Estimates from a network trained on simulations for known or invented materials (not calculations)

ML-r²SCAN+rVV10 predicts that copper(111)/lead(II) oxide (001) (remark: this method failed a lab check) has a W_sep of 0.74 J/m^2.
ML-r²SCAN predicts that LiPd6Ge (Fm-3m) has an ωp of 4.16 eV.
ML-r²SCAN gives Zn3Ag2O4 (P-3m1, trigonal) a predicted energy gap of 0.00 eV.
ML-r²SCAN gives AgRhSr6 (I4/mmm, tetragonal) an ωp of 2.87 eV.
ML-HSE06 gives antisite chlorine on the erbium sublattice in ErOCl (Cmce, orthorhombic) (remark: further charges may be stable; 4f levels left out) an ε(0/+) − Ev of 1.55 eV.
ML-HSE06 predicts that V24ScBi7O72 (C2, monoclinic) has a predicted energy gap of 3.72 eV.
ML-r²SCAN with HSE06 band edges gives tungsten mononitride deposited on gallium antimonide (100) (remark: this method failed a lab check) a Schottky barrier Φn of 0.27 eV.
ML-r²SCAN gives the HfMn/amorphous hafnium oxide interface, with 2 interfacial O atoms per nm² (remark: a learned potential made the glass; this method failed a lab check) an EWF of 3.61 eV.